Rough figures, taken from calculations and perturbed at random.

Evaluating the binding energy (positive if they attract) (P_C(+1) + vanadium_Si(0) → P_C–vanadium_Si(+1)) for a P substitutional on C adjacent to a vanadium substitutional on Si in 4H-carborundum with approximate HSE06 hybrid DFT gives about 0.53 eV.
Question: For a Ga substitutional on Si adjacent to an interstitial Cu atom in low quartz (silicon(IV) oxide), what is the binding energy (positive if they attract) (Ga_Si(0) + Cu_i(+1) → Ga_Si–Cu_i(+1)) in approximate r2SCAN meta-GGA? Answer: about 2.58 eV.
Density functional theory with approximate HSE06 hybrid DFT puts the binding energy (positive if they attract) (Fermi level at the conduction band's bottom) for a Ge substitutional on Ga adjacent to a Zn substitutional on Ga in β-gallia at about 0.63 eV.
We report the approximate HSE06 hybrid DFT binding energy (positive if they attract) (Ga_Hf(0) + Y_Zr(0) → Ga_Hf–Y_Zr(0)) for a Ga substitutional on Hf adjacent to an Y substitutional on Zr in hafnium zirconate (Pc, ordered alloy phase) as about 1.75 eV.
